Machine-learning estimates, not calculations

Q: What does ML-HSE06 give for a nearest-neighbor pair of interstitial Na and B replacing an In atom in CuAu-I ordered InGaAs2 (P-4m2) (an ordered alloy)?
A: The binding energy (positive if they attract) (Fermi level at the conduction band's bottom) is -0.08 eV.

Task: estimate the ML-estimated HSE06 result for a sodium atom occupying a germanium site paired with a Cu_i interstitial in germanium (remark: shallow levels aren't counted).
Answer: energy of the -1/-2 transition above the valence band top 0.54 eV

Q: What does ML-estimated HSE06 give for the Al_Hf substitutional defect paired with O at an interstitial site at nearest-neighbour distance in HfO2 (Pca21)?
A: The neutral-state association energy is 1.07 eV.

Task: estimate the surrogate HSE06 result for a complex of Ga replacing a Si atom and a Si_i interstitial in 4H-SiC.
Answer: binding energy of the neutral pair 2.88 eV